Neural-network predictions for known or invented materials (not simulated directly).

Calculations on amorphous Co-B-Ge-C (33 at.% B, 6 at.% Ge and 5 at.% C, balance Co) with ML-DFT-r2SCAN (remark: a learned potential made the glass) yield a mass per unit volume of 7.70 g/cm^3. Calculations on amorphous As-Te-Sb-In (28 at.% Te, 13 at.% Sb and 8 at.% In, balance As) with ML-r2SCAN+rVV10 (remark: a learned potential made the glass) yield a mass per unit volume of 5.51 g/cm^3. With ML-r2SCAN+rVV10, we obtain for amorphous zinc gallium tungsten oxide (Zn$_{0.78}$Ga$_{0.13}$W$_{0.09}$O$_{1.245}$) (remark: a learned potential made the glass) a mass per unit volume of 5.80 g/cm^3. With ML-DFT-r2SCAN, we obtain for amorphous Co87Fe5Zr5B3 (remark: a learned potential made the glass) a mass per unit volume of 8.61 g/cm^3.